Q: What does ML-HSE06 give for the (100) surface of VO(NO4) [Amm2] (from the bulk band edges)?
A: The VBM depth below vacuum is 9.30 eV.

Task: estimate the ML-r²SCAN result for the (100) surface of orthorhombic Ca2ZnP2 [Cmc21] (from the bulk band edges).
Answer: VBM depth below vacuum 4.01 eV

Q: What does ML-r²SCAN give for the (110) surface of tetragonal Ag2AuGe5P6 [I-42m] (from the bulk band edges)?
A: The VBM depth below vacuum is 5.09 eV.

Task: estimate the ML-HSE06 result for the (10-10) surface of trigonal BiMnO3 [P-31m] (from the bulk band edges).
Answer: VBM depth below vacuum 4.96 eV

Q: What does ML-HSE06 give for the (100) surface of tetragonal KAlF4 [P4/mbm] (from the bulk band edges)?
A: The VBM depth below vacuum is 9.36 eV.

Task: estimate the ML-HSE06 result for the (1-10) surface of triclinic Ti3Cr6SiO15 [P-1] (from the bulk band edges).
Answer: VBM depth below vacuum 4.92 eV

Task: estimate the ML-HSE06 result for the (01-12) surface of rhombohedral YbBiF6 [R-3] (from the bulk band edges).
Answer: VBM depth below vacuum 8.95 eV

Q: What does ML-HSE06 give for the (110) surface of orthorhombic Cs2Mn3S4 [Ibam] (from the bulk band edges)?
A: The VBM depth below vacuum is 4.68 eV.

Task: estimate the ML-HSE06 result for the (001) surface of tetragonal Sc3InS6 [I41/amd] (from the bulk band edges).
Answer: VBM depth below vacuum 6.39 eV

Q: What does ML-HSE06 give for the (112) surface of tetragonal KRbBe2As2O8 [P42/mcm] (from the bulk band edges)?
A: The VBM depth below vacuum is 8.29 eV.

Q: What does ML-r²SCAN give for the (010) surface of monoclinic Li2MgGeO4 [Pc] (from the bulk band edges)?
A: The VBM depth below vacuum is 6.72 eV.

Task: estimate the ML-HSE06 result for the (10-1) surface of monoclinic Cu8MnV7O32 [Cm] (from the bulk band edges).
Answer: VBM depth below vacuum 8.27 eV